Machine-learning estimates, not calculations

Q: What does ML-predicted r2SCAN+rVV10 give for the Mg (10-11)/La2SiO5 (10-1) interface (remark: this method failed a lab check: work of separation)?
A: The work of separation is 0.93 J/m².

Task: estimate the ML-predicted r2SCAN+rVV10 result for the SrMg (110)/cubic TaN (100) interface.
Answer: work of separation 1.53 J/m²

Q: What does ML-predicted r2SCAN+rVV10 give for the KCl (100)/AlSb (110) interface?
A: The work of separation is 0.2 J/m².

Q: What does ML-predicted r2SCAN+rVV10 give for the Nb (110)/Ta5N6 (0001) interface?
A: The work of separation is 2.45 J/m².

Q: What does ML-predicted r2SCAN+rVV10 give for the Tc (10-11)/BaS3 (101) interface (remark: this method failed a lab check: work of separation)?
A: The work of separation is 3.17 J/m².

Task: estimate the ML-predicted r2SCAN+rVV10 result for the Pd2Si (0001)/Cs2GeF6 (111) interface (remark: this method failed a lab check: work of separation).
Answer: work of separation 0.36 J/m²

Q: What does ML-predicted r2SCAN+rVV10 give for the ScRh3 (111)/Bi2Te2Se (0001) interface (remark: this method failed a lab check: work of separation)?
A: The work of separation is 1.65 J/m².

Task: estimate the ML-predicted r2SCAN+rVV10 result for the ZrTe2 (0001)/Ta5N6 (0001) interface.
Answer: work of separation 1.78 J/m²

Task: estimate the ML-predicted r2SCAN+rVV10 result for the SrTl (110)/PtIn2 (110) interface.
Answer: work of separation 1.61 J/m²

Q: What does ML-predicted r2SCAN+rVV10 give for Ba (110) on top of fluorite-type SrF2 (111) (remark: this method failed a lab check: a work of adhesion's change between two substrates)?
A: The work of separation is 0.37 J/m².

Q: What does ML-predicted r2SCAN+rVV10 give for the Mo3B2 (100)/Na2S (110) interface (remark: this method failed a lab check: work of separation)?
A: The work of separation is 1.34 J/m².

Q: What does ML-predicted r2SCAN+rVV10 give for Pnma IrGe(101) on P-6m2 TaN(10-11)?
A: The work of separation is 4.16 J/m².